Surrogate-model predictions

Q: What does surrogate HSE06 give for a pair made of a substitutional lanthanum impurity at the zirconium site and a substitutional phosphorus impurity at the hafnium site in ZrHfO₄ in No. 7 (an ordered alloy)?
A: The binding energy E_b (La_{Zr}⁻ + P_{Hf}⁻ ⇌ (La_{Zr}–P_{Hf})²⁻, energy cost of separating the pair) is 0.32 eV.

Q: What does ML-r²SCAN give for Cd migration by the vacancy mechanism in CoSi2 in Fm-3m (fluorite-type, on Co's site, paired with a vacancy of Co)?
A: The migration barrier is 2.81 eV.

Task: estimate the ML-HSE06 result for Ga on O's site next to interstitial Li in rhombohedral LaAlO3 in R-3c.
Answer: binding energy E_b (Ga_{O}³⁺ + Liᵢ⁺ ⇌ (Ga_{O}–Liᵢ)⁴⁺, energy cost of separating the pair) -0.08 eV

Q: What does ML-estimated HSE06 give for a pair made of a substitutional arsenic impurity at the carbon site and a substitutional vanadium impurity at the silicon site in 4H-SiC (remark: shallow levels aren't counted)?
A: The trap level E_t − E_v (0/+) is 1.5 eV.